ML estimates for known or invented materials

β-Al0.75Ga1.25O3/β-Al1.25In0.5Ga0.25O3 interface, coherently strained to (010)-oriented β-AlIn0.25Ga0.75O3 by an ML model of a dielectric-dependent hybrid + SOC (remark: this method failed a lab check) => hole barrier from the first layer into the second 0.16 eV
Sr0.5Pb0.5SnO3/Sr0.5Pb0.5Hf0.75Ti0.25O3 on PbZr0.75Ti0.25O3(001) by an ML model of a dielectric-dependent hybrid + SOC (remark: this method failed a lab check) => hole barrier from the first layer into the second -0.37 eV
β-Al0.25In0.5Ga1.25O3/β-Al0.75Ga1.25O3 interface, coherently strained to (010)-oriented β-Al1.5In0.25Ga0.25O3 by an ML model of a dielectric-dependent hybrid + SOC (remark: this method failed a lab check) => hole barrier from the first layer into the second 0.19 eV
BaSn0.5Ti0.5O3/Ca0.5Pb0.5SnO3 interface, coherently strained to (001)-oriented Na0.5Ag0.5SbO3 by an ML model of a dielectric-dependent hybrid + SOC (remark: this method failed a lab check) => hole barrier from the first layer into the second -1.13 eV
strontium hafnate/lead metagermanate interface, coherently strained to (001)-oriented Ba0.5Sr0.5Zr0.75Hf0.25O3 by an ML model of a dielectric-dependent hybrid + SOC (remark: this method failed a lab check) => hole barrier from the first layer into the second -1.22 eV
Ba0.5Ca0.5TiO3/silver tantalate interface, coherently strained to (001)-oriented BaSn0.25Ti0.75O3 by an ML model of a dielectric-dependent hybrid + SOC (remark: this method failed a lab check) => hole barrier from the first layer into the second -0.29 eV
potassium tantalate/BiGaO3 interface, coherently strained to (001)-oriented YInO3 by an ML model of a dielectric-dependent hybrid + SOC (remark: this method failed a lab check) => hole barrier from the first layer into the second -0.85 eV
NaNbO3/SrZr0.75Ti0.25O3 on PrScO3(001) by an ML model of a dielectric-dependent hybrid + SOC (remark: this method failed a lab check) => hole barrier from the first layer into the second 0.46 eV
β-AlGaO3/β-In0.5Ga1.5O3 interface, coherently strained to (−201)-oriented β-Ga2O3 by an ML model of a dielectric-dependent hybrid + SOC (remark: this method failed a lab check) => hole barrier from the first layer into the second -0.49 eV
β-Al0.25Ga1.75O3/β-Ga2O3 interface, coherently strained to (−201)-oriented β-Al0.5In0.5GaO3 by an ML model of a dielectric-dependent hybrid + SOC (remark: this method failed a lab check) => hole barrier from the first layer into the second 0.00 eV
SrZr0.25Ti0.75O3/PbTi0.75Ge0.25O3 interface, coherently strained to (001)-oriented SrSnO3 by an ML model of a dielectric-dependent hybrid + SOC (remark: this method failed a lab check) => hole barrier from the first layer into the second -0.93 eV
SrHf0.25Ge0.75O3/Ba0.5Pb0.5TiO3 interface, coherently strained to (001)-oriented CaHf0.75Ge0.25O3 by an ML model of a dielectric-dependent hybrid + SOC (remark: this method failed a lab check) => hole barrier from the first layer into the second -1.09 eV
SrHf0.25Sn0.75O3/NaSbO3 on PbHfO3(001) by an ML model of a dielectric-dependent hybrid + SOC (remark: this method failed a lab check) => hole barrier from the first layer into the second -0.16 eV
strontium stannate/lanthanum scandate interface, coherently strained to (001)-oriented BaSnO3 by an ML model of a dielectric-dependent hybrid + SOC (remark: this method failed a lab check) => hole barrier from the first layer into the second -0.56 eV
Na0.5Ag0.5SbO3/PbZr0.25Ge0.75O3 on LaGaO3(001) by an ML model of a dielectric-dependent hybrid + SOC (remark: this method failed a lab check) => hole barrier from the first layer into the second -0.23 eV
NaTaO3/KTaO3 on PbTiO3(001) by an ML model of a dielectric-dependent hybrid + SOC (remark: this method failed a lab check) => hole barrier from the first layer into the second -0.05 eV